Compound, Symmetry, Case, Method, Remark, Result
SiO2, "C2/c, monoclinic", "F replacing O, at the chemical potential limit most favorable to the defect", ML-r²SCAN with HSE06 band edges, further charges may be stable, defect formation energy at mid-gap 1.10 eV
Ga2Al2As2O9, Pbam, "Se on As's site, in the growth that favours it most", ML-r²SCAN with HSE06 band edges, further charges may be stable, defect formation energy at mid-gap 1.52 eV
Nb2O5, "C2/c, monoclinic", "Y replacing Nb, at the chemical potential limit most favorable to the defect", ML-r²SCAN with HSE06 band edges, further charges may be stable, defect formation energy at mid-gap 2.00 eV
Ba2Ti3O8, C2/m, "Nb on Ti's site, in the growth that favours it most", ML-r²SCAN with HSE06 band edges, further charges may be stable, defect formation energy at mid-gap -0.78 eV
Sr2GeO4, "P42/ncm, tetragonal", Co replacing Ge, "an ML model of the study of a defect (r²SCAN, against HSE06's band edges, with one trapped carrier's self-interaction removed)", further charges may be stable, "defect formation energy (DFE) with E_F at the center of the band gap, under defect-favoring growth conditions -0.15 eV"
ZnGeP2, "I-42d, tetragonal", Sb replacing Ge, "an ML model of the study of a defect (r²SCAN, against HSE06's band edges)", further charges may be stable, "defect formation energy (DFE) with E_F at the center of the band gap, under defect-favoring growth conditions 1.30 eV"
CdSbAs, "Pna21, orthorhombic", "H interstitial, at the chemical potential limit most favorable to the defect", ML-r²SCAN+rVV10 with HSE06 band edges, further charges may be stable, defect formation energy at mid-gap 1.46 eV
Tm2Ag3PS8, P21/c, "O on S's site, in the growth that favours it most", ML-r²SCAN with HSE06 band edges, further charges may be stable, defect formation energy at mid-gap 0.88 eV
CsGaP2, P-421m, "Ga vacancy, in the growth that favours it most", ML-r²SCAN with HSE06 band edges, further charges may be stable, defect formation energy at mid-gap 1.69 eV
Ag3TbTe3, "R-3, rhombohedral", "Te vacancy, at the chemical potential limit most favorable to the defect", ML-r²SCAN+rVV10 with HSE06 band edges, further charges may be stable, defect formation energy at mid-gap 2.11 eV
DyPS4, I41/acd, "Mg on Dy's site, in the growth that favours it most", ML-r²SCAN with HSE06 band edges, further charges may be stable, defect formation energy at mid-gap 0.51 eV
MgSiP2, "Pmc21, orthorhombic", "P self-interstitial, at the chemical potential limit most favorable to the defect", ML-r²SCAN+rVV10 with HSE06 band edges, further charges may be stable, defect formation energy at mid-gap 1.95 eV
GaAg2BSe4, "I-4, tetragonal", "Co replacing Ga, at the chemical potential limit most favorable to the defect", ML-r²SCAN with HSE06 band edges, further charges may be stable, defect formation energy at mid-gap 0.15 eV
Y2BaO4, "Fd-3m, cubic", "Ca replacing Y, at the chemical potential limit most favorable to the defect", ML-r²SCAN with HSE06 band edges, further charges may be stable, defect formation energy at mid-gap -0.01 eV
α-Cu2BaSe2, -, "Sb replacing Se, at the chemical potential limit most favorable to the defect", ML-r²SCAN with HSE06 band edges, further charges may be stable, defect formation energy at mid-gap 1.10 eV
Ca7V3N9, P21/m, Ni on V's site, "an ML model of the study of a defect (r²SCAN, against HSE06's band edges, with one trapped carrier's self-interaction removed)", further charges may be stable, "defect formation energy (DFE) with E_F at the center of the band gap, under defect-favoring growth conditions 2.12 eV"
Fe2ZnGeN4, "I-42m, tetragonal", "Fe vacancy, at the chemical potential limit most favorable to the defect", ML-r²SCAN with HSE06 band edges, further charges may be stable, defect formation energy at mid-gap 4.77 eV
SnHgLi2Te4, "Pbcn, orthorhombic", Cd interstitial, "an ML model of the study of a defect (r²SCAN, against HSE06's band edges)", further charges may be stable, "defect formation energy (DFE) with E_F at the center of the band gap, under defect-favoring growth conditions 1.21 eV"
AlNa2RbO3, "Pmmn, orthorhombic", "Cl replacing O, at the chemical potential limit most favorable to the defect", ML-r²SCAN with HSE06 band edges, further charges may be stable, defect formation energy at mid-gap 1.64 eV
Ba3Sb2S7, "C2/c, monoclinic", "Cl replacing S, at the chemical potential limit most favorable to the defect", ML-r²SCAN+rVV10 with HSE06 band edges, further charges may be stable, defect formation energy at mid-gap 0.88 eV
La2SnO5, P-1, Sn vacancy, "an ML model of the study of a defect (r²SCAN+rVV10, against HSE06's band edges)", further charges may be stable, "defect formation energy (DFE) with E_F at the center of the band gap, under defect-favoring growth conditions 3.22 eV"
CaAsO3, "P-1, triclinic", "Ca-on-As antisite defect, at the chemical potential limit most favorable to the defect", ML-r²SCAN with HSE06 band edges, further charges may be stable, defect formation energy at mid-gap 3.09 eV
P2S7, "P21/c, monoclinic", "Se replacing S, at the chemical potential limit most favorable to the defect", ML-r²SCAN+rVV10 with HSE06 band edges, further charges may be stable, defect formation energy at mid-gap 0.03 eV
cubic Ti3Zn2O8, -, vanadium replacing Ti, "an ML model of the study of a defect (r²SCAN, against HSE06's band edges)", further charges may be stable, "defect formation energy (DFE) with E_F at the center of the band gap, under defect-favoring growth conditions -0.32 eV"
Ge3O2Br2, "Cmcm, orthorhombic", B interstitial, "an ML model of the study of a defect (r²SCAN+rVV10, against HSE06's band edges)", further charges may be stable, "defect formation energy (DFE) with E_F at the center of the band gap, under defect-favoring growth conditions 3.68 eV"
Fe2AgF7, "P-1, triclinic", "F-on-Fe antisite defect, at the chemical potential limit most favorable to the defect", ML-r²SCAN with HSE06 band edges, further charges may be stable, defect formation energy at mid-gap 1.93 eV
ordered CdTe0.75Se0.25, "R3m, rhombohedral", "As replacing Te, at the chemical potential limit most favorable to the defect", ML-r²SCAN+rVV10 with HSE06 band edges, further charges may be stable, defect formation energy at mid-gap 0.50 eV
spinel MgY2Te4, -, "Te vacancy, at the chemical potential limit most favorable to the defect", ML-r²SCAN+rVV10 with HSE06 band edges, further charges may be stable, defect formation energy at mid-gap 1.17 eV
gamma-TaON, -, "C replacing N, at the chemical potential limit most favorable to the defect", ML-r²SCAN with HSE06 band edges, further charges may be stable, defect formation energy at mid-gap 2.62 eV
Cd2AsBr2, "P21/c, monoclinic", "As vacancy, at the chemical potential limit most favorable to the defect", ML-r²SCAN+rVV10 with HSE06 band edges, further charges may be stable, defect formation energy at mid-gap 1.72 eV
AlGaAg2S4, "I-4, tetragonal", "Si replacing Al, at the chemical potential limit most favorable to the defect", ML-r²SCAN+rVV10 with HSE06 band edges, further charges may be stable, defect formation energy at mid-gap 0.50 eV
CaGaO4B, "Ccc2, orthorhombic", "Fe replacing Ga, at the chemical potential limit most favorable to the defect", ML-r²SCAN with HSE06 band edges, further charges may be stable, defect formation energy at mid-gap 0.44 eV